ML MoS<sub>2</sub> on a NiSi<sub>2</sub>(111) electrode was studied in ML-r2SCAN+rVV10 with HSE06 band edges (remark: this method failed a lab check), where its electron barrier equals 0.5 eV. Within an ML model of the study of adsorption in HSE06+D4 (starting from r2SCAN's structures), the (100) surface plane of Cd<sub>4</sub>O<sub>7</sub>Te [F-43m, #216] is found to have an adsorption energy of H2O by HSE06+D4 of -0.9 eV. the Ca-ended CaTiO<sub>3</sub>(010)/NiAl(110) interface was studied in ML-r2SCAN+rVV10 (remark: this method failed a lab check), where its work of separation equals 1.1 J/m². a BaZnOS(010) [Cmcm]/AlSb(110) [F-43m] stack was studied in ML-r2SCAN+rVV10 (remark: this method failed a lab check), where its work of separation equals 0.5 J/m².